# Estimates from a network trained on simulations for possibly hypothetical materials (not calculations)

At the ML-r²SCAN+rVV10 and r²SCAN level, orthorhombic BrOF₃ in P2₁2₁2₁, orthorhombic shows a maximum longitudinal piezoelectric voltage coefficient of 70 mV m/N.

According to ML-r²SCAN+U, orthorhombic NdCoS₃ in Pnma, orthorhombic has a F_vib including zero-point energy at 200 K of 26 meV/atom.

At the ML-r²SCAN+rVV10 with HSE06 band edges level, a KYS₂(0001)/SrZn₂As₂(0001) heterostructure shows a CBO (KYS₂ − SrZn₂As₂) of 2.6 eV.

At the ML-r²SCAN+rVV10 level, Ge₀.₃₆Sb₀.₃₁Te₀.₁₇Se₀.₁₆ glass (remark: a learned potential made the glass) shows a mean bond length of 2.67 Å.

At the ML-r²SCAN level, orthorhombic GaCu in Cmcm, orthorhombic shows a density ρ of 7.8 g/cm³.

According to ML-r²SCAN+rVV10 with HSE06 band edges, a PbS(100)/Te(101̄0) heterostructure, fit 2 has a CBO (PbS − Te) of 0.2 eV.

According to ML-r²SCAN+rVV10, orthorhombic Ba₈Cu₄Sn₆GeIr in Cmcm, orthorhombic has an electronic density of states N(EF) with SO coupling of 0.47 per eV per atom.

At the ML-r²SCAN level, hexagonal Tb₆Nb₃Ga₁₉Pt₃ in P6̄2m, hexagonal shows an average acoustic velocity of 2.9 km/s.

At the ML-r²SCAN level, monoclinic MnNbMo₃ in C2/m, monoclinic shows an avg. Im ε_inter for λ from 800 to 2500 nm of 66.

At the ML-r²SCAN level, CrVPb in F-43m shows an ε2 at 0.75 eV excluding the intraband (Drude) term of 24.

According to ML-r²SCAN, tetragonal Ba₅Rh₂Bi in I4/mcm, tetragonal has a universal elastic anisotropy index of 0.4.

According to ML-r²SCAN, orthorhombic Al₂Be₃ in Cmcm, orthorhombic has an ε2 at 1 eV excluding the intraband (Drude) term of 48.

According to ML-r²SCAN+rVV10, Pn-3m Cu2O(110) on Amm2 BaTiO3(010) has an interface dipole of 0.7 eV.

According to ML-r²SCAN, rhombohedral Sr₂Ga₂Sn₅Pd₅ in R3̄m, rhombohedral has an ε2 at 2 eV excluding the intraband (Drude) term of 16.

According to ML-r²SCAN+rVV10, monoclinic In₂(SO₄)(TeO₃)(OH)₂ in P2₁/m, monoclinic has a predicted ∂Eg/∂(ln V) of -2.4 eV.

At the ML-r²SCAN+rVV10 with HSE06 band edges level, YCuS₂(100) contacted by NbAs₂(001) (remark: this method failed a lab check) shows a p-SBH of 1.8 eV.

At the ML-r²SCAN+U+rVV10 level, rhombohedral NaNi₂IO₆ in R3, rhombohedral shows a predicted direct band gap of 2.4 eV.

According to ML-HSE06 with spin–orbit coupling, Al0.0625Ga0.9375As0.5Sb0.5/In0.875Al0.125P on InAs(001) has a predicted Eg(Al₀.₀₆₂₅Ga₀.₉₃₇₅As₀.₅Sb₀.₅) of 0.40 eV.

According to ML-r²SCAN, orthorhombic NbSe(PSe₄) in Pna2₁, orthorhombic has an αe of 0.7.

According to ML-r²SCAN, orthorhombic Sc₆Ru₅Zn in Immm, orthorhombic has a 633 nm reflectance of 49 %.

At the ML-r²SCAN level, tetragonal MgNi₉Sb₂ in P4/mmm, tetragonal shows a density of states at the Fermi energy of 0.44 per eV per atom.

According to ML-r²SCAN+U, tetragonal Np₂CrGeRh₂F₁₂ in I4₁md, tetragonal has a ΔE to next VB (same spin) of 0.02 eV.

According to ML-r²SCAN+rVV10 and HSE06, orthorhombic OsOF₂ in Immm, orthorhombic has a clamped-ion polarisability of 10 Å³ per formula unit.

At the ML-r²SCAN level, orthorhombic La₃Y₃Zn₄Pd₂ in Cmmm, orthorhombic shows an ε2 at 0.75 eV excluding the intraband (Drude) term of 52.